Estimates, from a fitted model

ML-estimated thermal conductivity [W m⁻¹ K⁻¹]:
CuCo0.4As1.6S4 = 1.3
Tl3TaSe4 = 0.34
Ba1 Cs2 O8 Te2 = 1.2
Bi1 Cd1 Cs1 = 1.0
Al10 Ca8 Fe12 O41 = 6.1
Ca2H8Se2SO15 = 1.1
Cs1 K5 Te3 (P4_2/mnm, tetragonal) = 1.3
Pnma HfAl2O5 = 7.2